Machine-learning estimates, not calculations

P63/mmc BN(0001) on Fm-3m PbSe(111)
functional: estimated r²SCAN+rVV10
ideal work of separation: 0.22 J/m^2

cubic RbBr(110) covered by tetragonal FePt(001)
functional: estimated r²SCAN+rVV10
remark: this method failed a lab check: work of separation
ideal work of separation: 0.44 J/m^2

I4/m Nb5Se4(110) on Fm-3m Co2MnGe(100)
functional: estimated r²SCAN+rVV10
ideal work of separation: 2.35 J/m^2

hexagonal Zr(0001) covered by orthorhombic Fe3Al2Si4(010)
functional: estimated r²SCAN+rVV10
ideal work of separation: 3.49 J/m^2